Rough figures, taken from calculations and perturbed at random

baddeleyite-type HfO2, substitutional La on the Hf site directly beside Cu at an interstitial site by approximate HSE06 → fixed-charge binding energy for La_Hf(-1) + Cu_i(+1) → La_Hf–Cu_i(0) 0.06 eV
zinc-blende GaAs, Se on As's site next to a vacancy of Ga by approximate HSE06 (remark: v_Ga can rearrange into a lower defect) → stabilization energy of the pair in Se_As(+1) + v_Ga(-1) → Se_As–v_Ga(0) 1.28 eV
β-Ga2O3, Be on Ga's site next to Zn on Ga's site by approximate HSE06 → distance of the 0/-1 level below the conduction band 2.29 eV
wurtzite GaN, Si on the Ga site next to interstitial F by approximate HSE06 (remark: Si_Ga–F_i(+2) can rearrange into a lower defect) → (+2/0) level measured from the valence band maximum 0.16 eV
4H-SiC in P63mc, Be at a Si site by approximate HSE06 → 0/-1 charge-state transition energy above the VBM 0.32 eV
monoclinic ZrO2 in P21/c, 1NN complex of one Ti atom in place of a host Zr atom with the Zr vacancy by approximate HSE06 (remark: the host may rearrange around Ti_Zr–v_Zr(0); Ti_Zr–v_Zr can rearrange into a lower defect; the host may rearrange around v_Zr(0); v_Zr can rearrange into a lower defect) → binding energy (positive if they attract) (between neutral defects) 0.7 eV
theta-Al2O3, Al vacancy by approximate HSE06 (remark: v_Al(-3) may not be converged) → -2/-3 thermodynamic level (from VBM) 2.62 eV
silicon, Zn_Si-C_i complex by approximate HSE06 (remark: Zn_Si–C_i(+1) can rearrange into a lower defect; Zn_Si–C_i(+1) has rearranged away from the named sites; the host may rearrange around Zn_Si–C_i(+1); Zn_Si–C_i(0) can rearrange into a lower defect; Zn_Si–C_i(0) has rearranged away from the named sites; the host may rearrange around Zn_Si–C_i(0); Zn_Si–C_i can rearrange into a lower defect) → transition level above valence band (+1/0) 0.47 eV
InGaZnO4 in P2/m, complex of a N_O substitution and silicon at a gallium site, an ordered alloy by approximate HSE06 → binding energy evaluated at the conduction band's bottom 0.59 eV
HfZrO4 in Pc, substitutional W on the Hf sublattice paired with a missing O atom, an ordered alloy by approximate HSE06 → energy released by the reaction W_Hf(0) + v_O(+2) → W_Hf–v_O(+2) 0.22 eV
AlN in P63mc, interstitial Si carrying total charge +4, wurtzite by approximate r2SCAN (remark: r2SCAN's barrier changed by +0.40 eV from the smaller supercell to the larger, so it may not be converged in the cell's size) → activation energy for migration (within the (0 0 1) plane) 3.02 eV
fluorite CaF2, Na at a Ca site next to O substituting for F by approximate HSE06 (remark: the host may rearrange around Na_Ca–O_F(+1); the host may rearrange around O_F(+1)) → fixed-charge binding energy for Na_Ca(0) + O_F(+1) → Na_Ca–O_F(+1) 1.54 eV
bixbyite In2O3 in Ia-3, substitutional Hf on the In site adjacent to a single W atom replacing In by approximate HSE06 → neutral binding energy -0.61 eV
cubic Y2O3 in Ia-3, nearest-neighbor pair of an oxygen vacancy and a germanium atom occupying an yttrium site by approximate HSE06 → +1/-1 charge-state transition energy above the VBM 4.46 eV
TiO2 in P42/mnm, Sn_Ti–V_Ti complex in charge state -4, rutile by approximate HSE06 → migration barrier (along [0 0 1]) 1.89 eV
wurtzite BeO in P63mc, 1NN complex of a vacancy on the O sublattice with F substituting for O by approximate HSE06 (remark: F_O–v_O(-2) has rearranged away from the named sites) → complex binding energy for total charge -2 1.8 eV